Surrogate-model predictions

Q: What does estimated HSE06 give for Lu<sub>Hf</sub>–Cr<sub>i</sub> in monoclinic hafnium oxide in P2<sub>1</sub>/c (remark: shallow levels aren't counted)?
A: The donor ionization energy (+/0) is 2.64 eV.